Learned estimates of DFT results for real and hypothetical materials (not first-principles results):

At the ML-DFT-r2SCAN level, Ba₂Au₃InGe₄ [P4̄m2] shows an electronic DOS at the Fermi energy of 0.326 per eV per atom.
According to ML-DFT-r2SCAN, Ba₂Al₅As₄ [Fmmm] has an electronic DOS at the Fermi energy of 0.228 per eV per atom.